Machine-learning estimates, not calculations

* wurtzite GaN, one Cu atom in an interstitial position paired with a single Ga interstitial at nearest-neighbour distance: ML-predicted HSE06 equilibrium binding energy at the valence band's top -1.5 eV